Estimated by a model fitted to DFT

trigonal Ta$_{2}$C (0001)/orthorhombic KCuO$_{2}$ (010) interface
functional: ML-r²SCAN+rVV10
remark: this method failed a lab check: work of separation
work of separation (WoS): 0.37 J m⁻²